{"formula": "InFe2O3F5", "sg": "Pbca", "xc": "ML-HSE06", "clamped-ion dielectric permittivity ε(∞)": 3.37}